Predictions of a model fitted to DFT for known or invented materials:

Task: estimate the ML-r2SCAN meta-GGA result for NaLaSe2 [R-3m].
Answer: F_vib including zero-point energy at 298 K -45 meV/atom

Q: What does ML-r2SCAN+rVV10 give for Cs2PbIBrCl2 [C2]?
A: The F_vib including zero-point energy at 298 K is -89 meV/atom.